Estimated by a model fitted to DFT

compound & functional & remark & work of separation per unit area [J/m2] \\
\hline
Pbam Pb3O4(100) on I222 Ag2BaSnS4(001) & surrogate r2SCAN+rVV10 & - & 0.39 \\
body-centered cubic Mo(110) deposited on cubic Cs₂TeBr₆(111) & surrogate r2SCAN+rVV10 & this method failed a lab check: work of separation & 1.34 \\
cubic FeS₂(100) deposited on orthorhombic Rh₂O₃(001) & surrogate r2SCAN+rVV10 & - & 1.69 \\
pyrochlore Bi₂Ru₂O₇(100) deposited on rhombohedral Ga₂O₃(011̄2) & surrogate r2SCAN+rVV10 & this method failed a lab check: work of separation & 1.53 \\